Compound; Functional; μ_0M [T]
orthorhombic Fe₂W₃O₁₂; ML-r²SCAN+U; 0.000